ML estimates.

Formula	Space group	Case	Functional	Remark	Result
Cd2SnGeN4	Pc	-	ML-r2SCAN+rVV10	-	hole mass 1.4 m_e
Sr2AcErCu2S6	P-1	(001) surface	ML-r²SCAN	-	surface energy 0.6 J/m²
silver manganese tin telluride Ag2MnSnTe4	I-42m	-	ML-HSE06	-	predicted band gap 0.8 eV
Ca3GeSe4	Pmm2	-	ML-r2SCAN+rVV10	-	mean electron effective mass 0.3 electron masses
amorphous SiO2/HfO2 with an oxide layer of 50% Ag and 50% Ca	-	-	ML-r²SCAN	a learned potential made the glass; this method failed a lab check; the HfO2 is largely crystalline	threshold shift -1.03 V
Mg2GeO4	Pnma	-	ML-r²SCAN	-	mean linear thermal expansion at 300 K 10 ppm/K
AlAsO4 (01-12) covered by hexagonal MoS2 (0001)	-	-	ML-r2SCAN+rVV10	this method failed a lab check	work of separation 0.3 J/m²
BaTiO3/YScO3, pseudomorphic on BaGeO3(001)	-	-	an ML model of a dielectric-dependent hybrid with spin–orbit coupling	this method failed a lab check	electron barrier from the first layer into the second 3.2 eV